Ca2BiInS5 (Cmc2_1) by ML-r2SCAN+rVV10 → vib. free energy (200 K) 8.6 meV per atom
Fr2LiIr(CO)6 (Fm-3m) by ML-DFT (r2SCAN) → predicted band gap with SOC 4.44 eV
TlAlSe2 (C2/c) by ML-hybrid DFT (HSE06) → predicted band gap with SOC 1.77 eV
Pb (111) deposited on Mo2N (101) (anti-anatase type) by ML-r2SCAN+rVV10 (remark: this method failed a lab check) → min(W_sep, 2γ_metal) 0.93 J m-2
TiPd4Pt (Cmmm) by ML-DFT (r2SCAN) → absorptive part of the interband relative permittivity at 1 eV 46.6
Ba4Pt2Zn (Cm) by ML-DFT (r2SCAN) → figure of merit ρλ along the optimal transport axis 37.6 ×10⁻¹⁶ Ω m²
LaMn10Zn7Ru7Pt7 (P-3m1) by ML-DFT (r2SCAN) → plasmonic FOM (−Re ε/Im ε) at 633 nm 0.08
Y5Cl6 (Cmmm) by ML-DFT (r2SCAN) → highest plasma frequency ωp in any direction 2.64 eV
KFeMoO5 (Cc) by ML-DFT (PBEsol) → magnetization 0.000 T
Na2Ba(SO4)2 (R-3m) by ML-r2SCAN shifted to the HSE06 gap → α_dir(589 nm) 0.0 per μm
ThIn2TeSe2F4 (R-3m) by ML-r2SCAN+rVV10 → cohesive energy of the solid 4.70 eV per atom
NbVGaN (P6_3mc) by ML-DFT (r2SCAN) → absorptive part of the interband relative permittivity at 3 eV 18.0
BiSbTe3 (R3m), point defect Sn(Bi) by ML-r2SCAN+rVV10 with HSE06 band edges (remark: further charges may be stable) → Ec − ε(0/-) 0.63 eV
Sr3AgAu2 (Cmmm) by ML-DFT (r2SCAN) → volume-specific absorption cross-section σ_abs/V of a small sphere in H₂O (400–700 nm) 31.9 μm²/μm³
ScPaV2Se8 (I-4) by ML-r2SCAN shifted to the HSE06 gap → optical birefringence at 589 nm 0.48
Pb (001) deposited on SiO2 (001) (α-cristobalite structure) by ML-r2SCAN+rVV10 (remark: this method failed a lab check) → min(W_sep, 2γ_metal) 0.84 J m-2
Rb3GdSi2O7 (P6_3/mmc) by ML-DFT (r2SCAN) → bulk modulus B 78 GPa
NbAl2C3 (P6_3/mmc) by ML-r2SCAN+rVV10 → electronic DOS g(EF) 0.249 per eV per atom
Pt2PdGe (Fmmm) by ML-DFT (r2SCAN) → absorptive part of the interband relative permittivity at 1.5 eV 38.7
ZnGa2As2 (Pmm2) by ML-r2SCAN+rVV10 → total magnetic moment per atom 0.000 Bohr magnetons per atom
RbUV2O8 (P-3m1) by ML-r2SCAN+U → splitting between the top valence band and the next same-spin band 1.204 eV
Ca3Pt2As4 (C2/m) by ML-r2SCAN+rVV10 → absorptive part of the interband relative permittivity at 2 eV 12.4
ZrCr (I4/m) by ML-DFT (r2SCAN) → reflectance at 550 nm 54.3 %
SiSb4S8 (C2/c) by ML-r2SCAN+rVV10 → energy separation to the next conduction band 0.08 eV